A fitted model's guesses for real and hypothetical materials

When hexagonal YSi2(11-20)/cubic ThP(100) is calculated with ML-r²SCAN+rVV10, the work function difference (YSi2 minus ThP) is 0.96 eV.

We ran ML-r²SCAN+rVV10 on W(100) (Im-3m)/cubic LaS(100) and found that its work function difference (W minus LaS) is 2.35 eV.

When Fm-3m Ag(111) on Pnma NiSi(001) is calculated with ML-r²SCAN+rVV10, the work function difference (Ag minus NiSi) is -0.05 eV.

We ran ML-r²SCAN+rVV10 on I4/mmm Mn2Au(110) on Pm-3m TiIr3(111) and found that its work function difference (Mn2Au minus TiIr3) is -0.53 eV.

When tetragonal Ni3P(100)/rhombohedral HgIn(01-12) is calculated with ML-r²SCAN+rVV10, the work function difference (Ni3P minus HgIn) is 0.77 eV.

We ran ML-r²SCAN+rVV10 on hexagonal Mg(10-10)/cubic TiN(100) and found that its work function difference (Mg minus TiN) is 0.85 eV.

When orthorhombic FeB(210)/W(110) (Im-3m) is calculated with ML-r²SCAN+rVV10, the work function difference (FeB minus W) is 0.08 eV.

We ran ML-r²SCAN+rVV10 on trigonal TiTe2(0001)/orthorhombic NiSb2(010) and found that its work function difference (TiTe2 minus NiSb2) is 0.27 eV.

We ran ML-r²SCAN+rVV10 on cubic V3Sb(110)/hexagonal Sr(10-10) and found that its work function difference (V3Sb minus Sr) is 1.19 eV.

We ran ML-r²SCAN+rVV10 on Im-3m W(110) on Pbcn W2C(010) and found that its work function difference (W minus W2C) is 0.31 eV.

When I4/mmm HfH2(101) on R-3c LaCuO3(11-20) is calculated with ML-r²SCAN+rVV10, the work function difference (HfH2 minus LaCuO3) is -2.19 eV.

We ran ML-r²SCAN+rVV10 on P63/mmc Ta2GaC(0001) on P63/mmc Ti2GaC(0001) and found that its work function difference (Ta2GaC minus Ti2GaC) is 0.30 eV.

When cubic NbO(100)/cubic TmMg(110) is calculated with ML-r²SCAN+rVV10, the work function difference (NbO minus TmMg) is -0.54 eV.

We ran ML-r²SCAN+rVV10 on P6222 NbSi2(0001) on P6222 TaGe2(0001) and found that its work function difference (NbSi2 minus TaGe2) is -0.34 eV.

When hexagonal Hf5Si3(10-10)/cubic HoS(100) is calculated with ML-r²SCAN+rVV10, the work function difference (Hf5Si3 minus HoS) is 1.47 eV.

When Pm-3m SmRh(111) on Fm-3m HfN(100), fit 2 is calculated with ML-r²SCAN+rVV10, the work function difference (SmRh minus HfN) is 1.60 eV.

When orthorhombic Zr2Se(110)/AgSe2(010) (Pnnm) is calculated with ML-r²SCAN+rVV10, the work function difference (Zr2Se minus AgSe2) is -1.56 eV.

We ran ML-r²SCAN+rVV10 on hexagonal MoP(10-11)/tetragonal Nb3Si2(111), fit 2 and found that its work function difference (MoP minus Nb3Si2) is 0.25 eV.

We ran ML-r²SCAN+rVV10 on cubic TiC(100)/hexagonal Ru(10-11) and found that its work function difference (TiC minus Ru) is -0.49 eV.

We ran ML-r²SCAN+rVV10 on P6/mmm SrPd5(0001) on P4/mmm MnPt(110) and found that its work function difference (SrPd5 minus MnPt) is 0.66 eV.

When cubic Ta(100)/tetragonal Ti4O5(101), fit 3 is calculated with ML-r²SCAN+rVV10, the work function difference (Ta minus Ti4O5) is 0.60 eV.

We ran ML-r²SCAN+rVV10 on Fm-3m NiSi2(110) on P63/mmc Ru(10-11), fit 2 and found that its work function difference (NiSi2 minus Ru) is -0.35 eV.

We ran ML-r²SCAN+rVV10 on rhombohedral Bi(01-12)/cubic HfRu(110) and found that its work function difference (Bi minus HfRu) is -0.41 eV.

When cubic Pt(111)/rhombohedral Ti5Al2C3(0001) is calculated with ML-r²SCAN+rVV10, the work function difference (Pt minus Ti5Al2C3) is 0.98 eV.